Approximate values from a learned model for materials that may not exist (not simulated directly)

When S2SnSiN4 in I-4, no. 82 (T = 300 K) is calculated with ML-r²SCAN, the lattice thermal conductivity without isotope scattering is 12.6 W m⁻¹ K⁻¹.

When hexagonal ZnO(10-10) covered by hexagonal Sc5Si3(10-10) is calculated with ML-r²SCAN+rVV10 with HSE06 band edges (remark: this method failed a lab check), the electron injection barrier is -0.17 eV.

When monolayer WSSe (S side down) on Ag(110) is calculated with ML-r²SCAN+rVV10, the unrelaxed work of adhesion is 0.73 J m⁻².

We ran ML-r²SCAN+rVV10 on I4/mmm NbPd3(001) on I-42m Ag2ZnSnS4(110), fit 2 (remark: this method failed a lab check) and found that its work of separation (WoS) is 2.74 J m⁻².

We ran ML-r²SCAN on the neutral point defect Vac_O in strontium cerium protactinium oxide Sr2CePaO6 in P21/c, no. 14 (μ_O at the O-rich limit) and found that its energy of formation is 6.64 eV.

We ran ML-r²SCAN with HSE06's shift on amorphous Si25.5B13.7O38.9N21.9 (remark: a learned potential made the glass; this method failed a lab check) and found that its predicted Tauc gap is 5.35 eV.

When P63/mmc TlInS2(0001) on F-43m BP(100) is calculated with ML-r²SCAN+rVV10 (remark: this method failed a lab check), the work of separation (WoS) is 0.49 J m⁻².

We ran ML-r²SCAN on the (111) surface of Mn2Pd5Pt in Pbam and found that its vacuum work function is 4.67 eV.

We ran ML-r²SCAN on an AuSi electrode on a-HfO2, interfacial oxygen 7 nm⁻² (remark: a learned potential made the glass) and found that its unrelaxed W_sep is 3.40 J m⁻².

When K3PO4·7H2O in P21, no. 4 is calculated with ML-HSE, the predicted bandgap is 6.52 eV.

We ran ML-r²SCAN with HSE06 band edges on Sn on Sb's site in TbPtSb in F-43m (remark: further charges may be stable; 4f levels left out) and found that its acceptor level (-/0) above Ev is 0.01 eV.

When the neutral point defect Vac_Cd in CdLi2SiTe4 in I-42m, no. 121 (μ_Cd at the Cd-rich limit) is calculated with ML-r²SCAN+rVV10, the energy of formation is 2.59 eV.

When Ba3Co3Sb4As2Pt3 in P4/nmm, no. 129 is calculated with ML-r²SCAN, the bare plasma frequency ωpl is 3.27 eV.

We ran ML-r²SCAN on a CeTi electrode on a-SiO2 (remark: a learned potential made the glass) and found that its unrelaxed W_sep is 2.61 J m⁻².

We ran ML-r²SCAN on Hf3I2O6 in C2/m, no. 12 and found that its bulk modulus K is 50.5 GPa.

When intermetallic CaCo3 (001) in C2/m, no. 12 is calculated with ML-r²SCAN, the r²SCAN adsorption energy of H2O is -0.75 eV.

When amorphous N-Zn-O (39 at.% Zn and 7 at.% O, balance N, 2.838 g/cm3) is calculated with ML-r²SCAN (remark: a learned potential made the glass), the total dielectric constant (electronic + ionic) is 14.2.

We ran ML-r²SCAN on intermetallic BaSn2Zn6 in Immm, no. 71 and found that its predicted bandgap is 0.00 eV.

We ran ML-r²SCAN+rVV10 on ZrK2Br4F2 in C2/m, no. 12 and found that its effective mass of electrons is 2.14 m_0.

We ran ML-r²SCAN+rVV10 with HSE06 band edges on TiN(001)/CaMoO4(112) (scheelite structure) and found that its electron injection barrier is 0.34 eV.

When the CdSe0.1875Te0.8125/Cd0.4375Mg0.5625Te heterojunction grown on CdTe(001) is calculated with ML-HSE06+SOC (remark: this method failed a lab check), the ΔEv (CdSe0.1875Te0.8125 relative to Cd0.4375Mg0.5625Te) is 0.31 eV.

We ran ML-r²SCAN+rVV10 with HSE06 band edges on cubic ZnS(110) covered by WC-type MoP(10-11) (remark: this method failed a lab check) and found that its electron injection barrier is 1.35 eV.

We ran ML-r²SCAN+rVV10 on RbK3Si4H4 in P21/m, no. 11 and found that its effective mass of electrons is 0.54 m_0.

When the hexagonal K3P(10-10)/SiC(110) (F-43m) interface is calculated with ML-r²SCAN+rVV10 (remark: this method failed a lab check), the work of separation (WoS) is 0.99 J m⁻².

When the interface between ScIn3 and SiGe(001) is calculated with ML-r²SCAN with HSE06 band edges (remark: this method failed a lab check), the electron injection barrier is 0.31 eV.

We ran ML-r²SCAN on intermetallic CaScAg4 in Cmmm, no. 65 and found that its predicted bandgap is 0.00 eV.

When LaGeTeO6 in P4/mmm is calculated with ML-r²SCAN (remark: without LO-TO splitting), the maximum zone-center phonon frequency (no LO-TO splitting) is 706 cm^-1.

We ran ML-r²SCAN+rVV10 with HSE06 band edges on P-3m1 Ba5Nb4O15(0001) on R-3m RbErO2(0001) (remark: 4f levels left out) and found that its ΔEv (Ba5Nb4O15 relative to RbErO2) is -2.07 eV.

We ran ML-r²SCAN on amorphous Si56Al44 oxynitride with 21% N (remark: a learned potential made the glass) and found that its predicted Eg (with band tails) is 3.73 eV.

When lanthanum oxysulfide (01-11) in P-3m1, no. 164 is calculated with ML-r²SCAN, the surface formation energy is 0.65 J m⁻².

We ran ML-r²SCAN+rVV10 on the hexagonal InGaO3(11-20)/rhombohedral GaF3(11-20) interface (remark: this method failed a lab check) and found that its work of separation (WoS) is 1.43 J m⁻².

When amorphous Fe50Hf35Ge15 oxide is calculated with ML-r²SCAN+rVV10 (remark: a learned potential made the glass), the density is 6.81 g cm⁻³.